{"formula": "Sc2YFeO6", "sg": "R3", "xc": "ML-r2SCAN+U", "electron DOS effective mass [m_0]": 28}
{"formula": "Mg46N31H3", "sg": "P1", "xc": "ML-r2SCAN", "electron DOS effective mass [m_0]": 0.32}
{"formula": "Al8Cd2Sb8SeS", "sg": "P6_4", "xc": "ML-r2SCAN+rVV10", "electron DOS effective mass [m_0]": 0.37}
{"formula": "Li2YPuSe4", "sg": "P4_2/m", "xc": "ML-r2SCAN+rVV10", "electron DOS effective mass [m_0]": 9.3}
{"formula": "Tm5Y3O12", "sg": "I2_12_12_1", "xc": "ML-r2SCAN", "electron DOS effective mass [m_0]": 0.48}
{"formula": "MoH12N3F7", "sg": "P-3m1", "xc": "ML-r2SCAN+rVV10", "electron DOS effective mass [m_0]": 21.4}
{"formula": "CuTh2(PO4)3", "sg": "C2/c", "xc": "ML-r2SCAN", "electron DOS effective mass [m_0]": 8.1}
{"formula": "Rb2LaScTe4", "sg": "P2/m", "xc": "ML-r2SCAN+rVV10", "electron DOS effective mass [m_0]": 1.25}
{"formula": "TlSiS3", "sg": "P-1", "xc": "ML-r2SCAN+rVV10", "electron DOS effective mass [m_0]": 1.21}
{"formula": "Sr2BiWO6", "sg": "C2/m", "xc": "ML-r2SCAN+U", "electron DOS effective mass [m_0]": 1.47}
{"formula": "NaYMoWO6", "sg": "P2_1", "xc": "ML-r2SCAN+U", "electron DOS effective mass [m_0]": 5.0}
{"formula": "Rb4HCl2F", "sg": "P2/m", "xc": "ML-r2SCAN+rVV10", "electron DOS effective mass [m_0]": 0.81}